Estimates, from a fitted model

Columns: ML-estimated bulk modulus [GPa]; ML-estimated melting temperature [K]; ML-estimated total thermal conductivity [W/(cm K)]
Ni2O 180 1500 0.239
Cs2Mg(CO3)2 40 960 0.0166
ZnCl 18 560 0.0277
Cu1.7Ni0.3O 120 1400 0.0385
Y0.95Ce0.05 41 1600 0.096
LiGaH4 (lithium gallium hydride) 10 340 0.0340
Dy14Cu2S5 69 1700 0.0405
Bi2SnI 32 600 0.0220
Hf5Sb3 [Pnma] 110 2100 0.0370
LaOs4Ge12 [Im-3, cubic] 140 1600 0.0398
CsTbMo2S6 32 1500 0.0150
Ga2.01SiO4.43F1.86H0.14 140 1500 0.060
RhO 230 1600 0.341
LiVCu0.96Sr0.04O4 90 1200 0.0257
KNiH3 45 820 0.239
TmCaO3 120 2200 0.0353
As2PtS6 [P-31m, trigonal] 36 850 0.086
Al4SiO4 110 1700 0.072
PrRh4P12 160 1700 0.066
Al0.3Ga0.7PO4 39 1200 0.0304
Al2Ag6P2O11 100 1200 0.0124
V2Zn3S8 37 1200 0.0184
In2Co3Si3O12 170 1800 0.0393
GaH3 9 230 0.060